ML estimates for real and hypothetical materials:

According to ML-r2SCAN+rVV10, the (211) surface of Si3Pt (Pm-3n) has a surface energy per unit area of 1.10 J/m^2.